Task: estimate the ML-r2SCAN meta-GGA result for CaGeSO6 (space group P312).
Answer: highest transverse thin-film piezoelectric coefficient e<sub>31</sub>,f 0.279 C/m²

Task: estimate the ML-r2SCAN meta-GGA result for Ba<sub>3</sub>Sn<sub>2</sub>(BO<sub>3</sub>)<sub>3</sub>Br (space group C222<sub>1</sub>).
Answer: highest transverse thin-film piezoelectric coefficient e<sub>31</sub>,f 0.177 C/m²